# Neural-network predictions for possibly hypothetical materials

## BiCu2SbSe2S2 (Pmn21, orthorhombic)
ML-r²SCAN results
Pugh ratio (K/G): 2.26

## Co2HfSn (I4/mmm, tetragonal)
ML-r²SCAN results
electrical resistivity times electron MFP: 27.5 ×10⁻¹⁶ Ω m²

## GaP0.375Sb0.625/In0.5Al0.5As0.4375P0.5625 interface on a (001) In0.0625Ga0.9375As substrate
ML-HSE06+SOC results
estimated E_g(In0.5Al0.5As0.4375P0.5625): 1.98 eV

## amorphous Cr43W57
ML-r²SCAN results
remark: a learned potential made the glass
bond length averaged over all bonds: 2.789 Å